Li6HfMn2Sn6Se13 in P2/m was studied in ML-r2SCAN and r2SCAN+rVV10, where its static dielectric constant equals 83. orthorhombic K2Rh(NH3)Cl5 in Pnma was studied in ML-HSE06 hybrid DFT, where its estimated band-gap energy equals 3.3 eV. trigonal EuCoTeO6 in P-31c was studied in ML-PBEsol+U, where its high-frequency relative permittivity equals 5.3. Within ML-HSEsol, MgGaAsS in R3m is found to have an estimated band-gap energy of 1.9 eV. non-crystalline silicon magnesium titanium oxynitride (Si0.73Mg0.18Ti0.09O1.213N0.404) was studied in ML-r2SCAN meta-GGA (remark: a learned potential made the glass), where its ΔE_form equals -2.4 eV atom⁻¹. The (010) surface of orthorhombic Cu2ZnSiSe2O2 in Pmn2_1 was studied in ML-r2SCAN meta-GGA, where its E_vac − E_VBM equals 4.9 eV. Within ML-r2SCAN meta-GGA, tetragonal Ba3Te2IrPt2Se in I4/mmm is found to have a room-temperature resistivity of 45 uOhm cm. the CaZn2P2 (0001)/BaSnO3 (100) interface, coincidence cell 3 was studied in ML-r2SCAN+rVV10 (remark: this method failed a lab check), where its work of separation equals 1.3 J/m².